Rough figures, taken from calculations and perturbed at random

| Formula | Symmetry | System | Functional | Remark | Result |
|---|---|---|---|---|---|
| quartz (SiO2) | P3221 | N_O-V_O complex | approximate HSE06 | N_O–v_O(0) has rearranged away from the named sites | fixed-charge binding energy (q = 0) 1.58 eV |
| litharge-type SnO | - | F on O's site next to In on Sn's site | approximate HSE06 | - | binding energy for F_O(+1) + In_Sn(-1) → F_O–In_Sn(0) 0.01 eV |
| HfZrO4 | Pc | V_O-H_i pair, an ordered alloy | approximate HSE06 | the atom fills the vacancy | binding energy (positive if they attract) (v_O(0) + H_i(+1) → v_O–H_i(+1)) 2.6 eV |
| wurtzite ZnO | P63mc | F in place of one O atom paired with substitutional N on the O sublattice | approximate HSE06 | - | charge-conserving binding energy for F_O(+1) + N_O(0) → F_O–N_O(+1) 0.38 eV |
| monoclinic HfO2 | - | complex of Sr substituting for Hf and W in place of one Hf atom | approximate HSE06 | the host may rearrange around Sr_Hf(0) | neutral-state association energy 5.19 eV |
| α-CaF2 | - | O on F's site next to a vacancy of Ca | approximate HSE06 | O_F–v_Ca can rearrange into a lower defect | defect-pair binding energy for O_F(0) + v_Ca(-2) → O_F–v_Ca(-2) 0.34 eV |
| rutile TiO2 | - | Al on Ti's site next to F on O's site | approximate HSE06 | sensitive to the host's soft mode | binding energy (positive if they attract) (between neutral defects) 3 eV |
| zinc-blende GaSb | - | nearest-neighbour pair of the V_Ga defect and a vacancy left by a missing Sb atom | approximate HSE06 | v_Sb can rearrange into a lower defect | binding energy (attraction positive) for v_Ga(-3) + v_Sb(+1) → v_Ga–v_Sb(-2) 1.33 eV |
| zircon (ZrSiO4) | - | substitutional F on the O site with the F_O substitutional defect as its nearest neighbour | approximate HSE06 | - | binding energy (positive if they attract) (Fermi level at mid-gap) 0 eV |
| rhombohedral LaAlO3 | - | Mg at an Al site paired with a Sr atom occupying a La site | approximate HSE06 | - | fixed-charge binding energy for Mg_Al(0) + Sr_La(0) → Mg_Al–Sr_La(0) 0.35 eV |
| silicon | - | Sn occupying one Si site in the first coordination shell of one Al atom in place of a host Si atom | approximate HSE06 | Al_Si–Sn_Si(0) may not be converged | binding energy of the complex formed via Al_Si(-1) + Sn_Si(0) + h⁺ → Al_Si–Sn_Si(0) -0.18 eV |
| C | Fd-3m | one H atom in an interstitial position and one Si atom in place of a host C atom on neighbouring sites | approximate HSE06 | - | pair binding energy (Si_C(0) + H_i(-1) → Si_C–H_i(-1)) 0.39 eV |
| β-Ga2O3 | - | nearest-neighbour configuration of one N atom in place of a host O atom and a single Sn atom replacing Ga | approximate HSE06 | - | charge-conserving binding energy for N_O(0) + Sn_Ga(+1) → N_O–Sn_Ga(+1) 0.35 eV |
| 2H-AlN | - | Li_Al-Mg_Al pair | approximate HSE06 | - | complex binding energy with E_F at the valence band's top 0.32 eV |
| zinc-blende GaP | - | Si on Ga's site next to a vacancy of Ga | approximate HSE06 | Si_Ga–v_Ga can rearrange into a lower defect; v_Ga can rearrange into a lower defect | fixed-charge binding energy for Si_Ga(+1) + v_Ga(-3) → Si_Ga–v_Ga(-2) 0.84 eV |
| zinc-blende CdTe | F-43m | vacancy of Te next to a vacancy of Te | approximate HSE06 | - | binding energy in the neutral charge state 0.3 eV |
| ZB InP | - | Mg_In substitution next to O in place of one P atom | approximate HSE06 | - | binding energy (Fermi level at the valence band's top) 1.2 eV |
| wurtzite GaN | - | vacant Ga site in the first coordination shell of the Be-on-Ga substitution | approximate HSE06 | Be_Ga–v_Ga(+2) can rearrange into a lower defect; the host may rearrange around Be_Ga–v_Ga(+2); Be_Ga–v_Ga can rearrange into a lower defect | association energy for Be_Ga(0) + v_Ga(+1) + h⁺ → Be_Ga–v_Ga(+2) 1.37 eV |
| monoclinic ZrO2 | - | Cl at an O site paired with interstitial O | approximate HSE06 | - | binding energy of the complex formed via Cl_O(0) + O_i(-2) → Cl_O–O_i(-2) 0.89 eV |
| cuprite Cu2O | - | Zn on Cu's site next to interstitial H | approximate HSE06 | - | binding energy at E_F = the valence band's top -0.58 eV |
| wurtzite BeO | - | single B atom replacing Be directly beside F substituting for O | approximate HSE06 | B_Be–F_O can rearrange into a lower defect | fixed-charge binding energy (q = 0) 1.98 eV |
| 3C-SiC | - | vacancy on the Si sublattice adjacent to an extra H atom between lattice sites | approximate HSE06 | v_Si–H_i can rearrange into a lower defect; v_Si can rearrange into a lower defect | binding energy of the pair in charge state 0 4.16 eV |
| 2H-MoS2 | - | Se on S's site next to interstitial H | approximate HSE06 | - | binding energy (Fermi level at the conduction band's bottom) 0.07 eV |
| bixbyite In2O3 | - | Mg on In's site next to Ti on In's site | approximate HSE06 | - | binding energy for E_F pinned at mid-gap 0.36 eV |